orthorhombic Sc2S3 (scandium(III) sulfide) [Fddd, #70], P atom occupying a S lattice site (P_{S}) by ML-DD-RSH-CAM (remark: further charges may be stable) → transition level ε(0/1+) measured down from the CBM 1.60 eV
rhombohedral Hg4Zn2Ge3Se8S4 [R3m, #160] by ML-r²SCAN+rVV10 → specific heat at constant volume at 298 K 0.258 J/(g K)
Au4InSb [Cm] by ML-DFT (r2SCAN) (remark: probably metallic, and in good metals electrons carry most of the heat) → minimal lattice thermal conductivity (k_min) 0.345 W/mK
orthorhombic AlNi5Ge2 [Immm, #71] by ML-DFT (r2SCAN) → volume-normalized absorption cross section of a small nanosphere in water (700–1350 nm) 4.80 μm²/μm³
tetragonal Ga2SbSe4 [P4/nnc, #126], H interstitial (H_{i}) by ML-r²SCAN+rVV10 with HSE06 band edges (remark: further charges may be stable) → transition level ε(1-/0) measured down from the CBM 1.13 eV
triclinic Ag3I2Cl2 [P-1, #2] by ML-r²SCAN+rVV10 → real part of the dielectric function at 633 nm 2.4
tetragonal InCaRhTi [I-4m2, #119] by ML-DFT (r2SCAN) → v_F,rms 2.60 ×10⁵ m/s
SrGe2O5 [C2/c] by ML-DFT (r2SCAN) → average ħω_LO 64.9 meV
triclinic C24H20Ni3N10O10 [P-1, #2] by ML-r²SCAN+rVV10 → spacing between the uppermost valence band and the next one of like spin 0.123 eV
orthorhombic Dy9S8F11 [Imm2, #44] by ML-r²SCAN+rVV10 → spin-orbit-corrected cohesive energy E_coh 6.17 eV/atom
tetragonal Sn17H16O3 [P-421c, #114] by ML-r²SCAN+rVV10 shifted to the HSE06 gap → coefficient of direct absorption for 589 nm light 11.6 per μm
orthorhombic AgLaBaTe2S [Cmcm, #63] by ML-r²SCAN+rVV10 → predicted minimum direct energy gap 1.63 eV
triclinic Cu4NbCeBa5O13 [P-1, #2] by ML-DFT (r2SCAN) → Debye characteristic temperature 389 K
Y2V6Co4NiRh3 [Fm-3m] by ML-DFT (r2SCAN) → total DOS at the Fermi energy 0.77 per eV per atom
monoclinic K6Si2O7 [P21/c, #14], C atom occupying an O lattice site (C_{O}) by ML-hybrid DFT (HSE06) (remark: further charges may be stable) → transition level ε(1-/0) measured down from the CBM 1.64 eV
FeSBr7 [P1] by ML-r²SCAN+U+rVV10 → Weiss temperature -16 K
triclinic C6H18F2N18CaO4 [P1, #1] by ML-r²SCAN+rVV10 shifted to the HSE06 gap → photon energy at which the direct absorption coefficient reaches 1 μm⁻¹ 5.37 eV
tetragonal BiIr2TaScSb [I-4, #82] by ML-DFT (r2SCAN) → mass per unit volume 12.5 g/cm³
monoclinic HfRu2Ba2Sb4 [P2/m, #10] by ML-DFT (r2SCAN) → V/N 27.6 Å^3/atom
Co2NiC2 [Cmcm] by ML-DFT (r2SCAN) → resistivity–mean free path product along the best axis 10.0 ×10⁻¹⁶ Ω m²
CsTa3Zn4GeO14 [R3], at 300 K by ML-DFT (r2SCAN) → κ_L 2.64 W/mK
tetragonal MnEuGe [P4/nmm, #129] by ML-DFT (r2SCAN) → sound velocity v_T (shear mode) 2.42 km/s
monoclinic SnAl2TiGd2O10 [C2/c, #15] by ML-r²SCAN+U → predicted minimum direct energy gap 3.55 eV
amorphous P82Nb18 oxide by ML-r²SCAN with HSE06's shift (remark: a learned potential made the glass; this method failed a lab check) → index of refraction at 633 nm 1.698
triclinic UH3Se2As2Cl2 [P-1, #2] by ML-r²SCAN+rVV10 → frequency of the highest longitudinal optical (LO) mode at the Γ point 2330 cm^-1
monoclinic Pd13AgNi4Zn4Al2 [P21/m, #11] by ML-DFT (r2SCAN) → ε″ (interband, 1.5 eV) 26.7
tetragonal MgLiFrTe2 [I-4m2, #119] by ML-DFT (r2SCAN) → cohesion energy 2.95 eV/atom
Ba3MgIn [Cmcm] by ML-DFT (r2SCAN) → R at λ = 633 nm 55.4 %
Pt-ended PtCoO2(0001) (delafossite type) covered by Pd(001) by ML-r²SCAN+rVV10 (remark: this method failed a lab check) → θ_c 1 degrees
hexagonal AlCo4La [P-6m2, #187] by ML-DFT (r2SCAN) → plasmonic FOM (−Re ε/Im ε) at 633 nm 0.29
monoclinic SrN2I2 [C2/m, #12] by ML-r²SCAN+rVV10 → predicted minimum direct band gap with spin-orbit coupling 4.69 eV
CsGaMo2O8 [C2/c] by ML-r²SCAN with spin–orbit coupling → k-linear conduction-band spin-splitting coefficient 0.0000 eV Å